We used a machine-learned model to estimate what the named method would give for every value below; these are not calculations or measurements. Some random noise has been added.

This section concerns one As atom in place of a host Si atom at the plane of contact between amorphous Ba0.8La0.2O1.1 and Si(001) (remark: an idealized interface; a learned potential made the glass), whose dopant segregation energy (positive if the dopant prefers the semiconductor interior to every interface site) in ML-predicted r2SCAN is -0.5 eV.
For substitutional Sb on the O site and the Te_O substitutional defect on neighbouring sites in SnO, we find the ML-predicted HSE06 neutral binding energy (referenced to the two isolated neutral defects, positive if pairing is favoured) to be 0.0 eV.
Entry for Tl(0001)/rock salt-type ZrC(001) with 13.2 atoms of F per square nanometre between film and substrate (remark: not checked against measurements): ML-predicted r2SCAN interfacial work of separation = 1.02 J/m².
For the Co(0001)/LiF(001) (rock salt structure) interface after the addition of Cl at 9.5 atoms per nm² (remark: not checked against measurements), the ML-predicted r2SCAN relaxed work of separation (impurity left on the energetically preferred surface) is 0.0 J/m².
Applied to a substitutional Sn atom sitting between the Ir2Si film and the SiGe(110) surface (remark: an idealized interface), ML-predicted r2SCAN gives the solute segregation energy (energy with the dopant at its preferred interface site less that with it in the semiconductor) as 0.3 eV.
At the ML-predicted r2SCAN level, the interface segregation energy (referenced to the dopant inside the semiconductor, negative if the best interface site attracts it) for P substituting for Si at the Si(111) face beneath a layer of Yb3Ge5 (remark: an idealized interface) is -0.8 eV.
Result for the 1NN complex of an interstitial vanadium atom with substitutional Ba on the Si site in SiGe (F-43m), ML-predicted HSE06 level, neutral-pair binding energy (positive when the pair is more stable than its separate neutral parts): 2.15 eV.
The ML-predicted r2SCAN data give the segregation energy (final minus initial energy as the dopant leaves the semiconductor interior for the best interface site) for substitutional In at the Si(001) face beneath a layer of Ni (remark: an idealized interface) as -2.6 eV.
Evaluating the binding energy for a defect pair in silicon with Cr on the Si sublattice next to a substitutional Zn atom (remark: all defects neutral) with ML-predicted HSE06 gives 0.2 eV.
The ML-predicted r2SCAN segregation energy per atom (most stable interface position minus a position inside the semiconductor) for Au at an interstitial site located at the Si(001)/Pt boundary (remark: an idealized interface) is about -2.8 eV.
The table lists the ML-predicted HSE06 defect-defect binding energy for one Pt atom in an interstitial position next to an extra Zr atom between lattice sites in germanium (remark: all defects neutral) as about 1.1 eV.
Density functional theory with ML-predicted HSE06 puts the binding energy (separated minus paired, all defects neutral) for a defect pair in silicon with the Al interstitial next to Sn on the Si sublattice at about -0.1 eV.
Method: ML-predicted r2SCAN+rVV10; property: work of separation after relaxation; structure: Co(0001) deposited over 1.3e15 O atoms per square centimetre on N-ended MoN(11-20) (δ-MoN structure) (remark: this method has passed no lab check, and failed one on pairs that react); value: about 0.6 J/m2.
Within the ML-predicted HSE06 approximation, the binding energy (neutral pair relative to its separate neutral parts, positive if bound) for a substitutional In atom with substitutional Mn on the C site as its nearest neighbour in C (Fd-3m) takes the value 2.1 eV.
Going by ML-predicted r2SCAN+rVV10, the work of adhesion (energy per area to part the interface into relaxed surfaces, leaving the impurity where the energy is lower) for Ir(001) on Pd2Si(10-11) (Fe2P structure) with S at 9.4 atoms per nm² between them (remark: this method has passed no lab check, and failed one on pairs that react) should be 1.2 J/m².
